# Approximate values from a learned model for possibly hypothetical materials

Calculations on Cu3Mn7KAs2O19 [I4mm] with ML-r2SCAN+U yield a mh of 3.1 m_e. Calculations on Ba4Sb2O9 [P21/c] with ML-r2SCAN yield a mh of 13 m_e. Calculations on Hg4Ca3BaO8 [P-1] with ML-r2SCAN yield a mh of 2.6 m_e. With ML-r2SCAN+rVV10, we obtain for Sr2BaCs3Cl9 [P-3m1] a mh of 4 m_e. With ML-r2SCAN+rVV10, we obtain for GaSeBr [Pca21] a mh of 1.7 m_e. Calculations on Co2KCs3S5 [Cmm2] with ML-r2SCAN+rVV10 yield a mh of 7 m_e. Calculations on Mo2SnMgO9 [I4/mcm] with ML-r2SCAN yield a mh of 6 m_e. Calculations on ZrCaN2 [Cmme] with ML-r2SCAN yield a mh of 0.5 m_e. Calculations on RbVO2(IO3)2·H2O [P212121] with ML-r2SCAN yield a mh of 13 m_e. Calculations on Sn2H2S3 [P-421c] with ML-r2SCAN+rVV10 yield a mh of 1.4 m_e. With ML-r2SCAN+rVV10, we obtain for C13H13F3Cl2O4Ba [P-1] a mh of 13 m_e. Calculations on HfIn4Se2S6 [R3m] with ML-r2SCAN+rVV10 yield a mh of 1.3 m_e. Calculations on LuTlS2 [R-3m] with ML-r2SCAN+rVV10 yield a mh of 0.3 m_e. Calculations on PbKSbBr6 [P312] with ML-r2SCAN+rVV10 yield a mh of 5 m_e. Calculations on Ca3Ge4S7 [R3] with ML-r2SCAN+rVV10 yield a mh of 0.9 m_e. Calculations on TlFr5Br6 [C2/m] with ML-r2SCAN+rVV10 yield a mh of 6 m_e. With ML-r2SCAN+U, we obtain for Ba14MnFeO16 [Imm2] a mh of 12 m_e. With ML-r2SCAN, we obtain for ScGaTb4S9 [P-1] a mh of 1.0 m_e. With ML-r2SCAN, we obtain for AlYBa2O5 [Cmc21] a mh of 4 m_e. With ML-r2SCAN, we obtain for Ga2Sr3S6 [C2/c] a mh of 1.2 m_e. Calculations on In2NiGe4Br2O9F8 [P1] with ML-r2SCAN+U+rVV10 yield a mh of 7 m_e. Calculations on GdPSe2S2 [P-1] with ML-r2SCAN+rVV10 yield a mh of 1.6 m_e. Calculations on Au6KCs3S5 [P31m] with ML-r2SCAN+rVV10 yield a mh of 4 m_e. With ML-r2SCAN, we obtain for MoCa3N4 [Pnma] a mh of 2.8 m_e.